Estimates from a network trained on simulations for possibly hypothetical materials (not first-principles results):

Q: What does ML-r²SCAN give for orthorhombic B24BrClH24Rb6 (Ibam) (at a temperature of 300 K)?
A: The 50% quantile of the κ_L-weighted phonon frequency distribution is 31.9 cm⁻¹.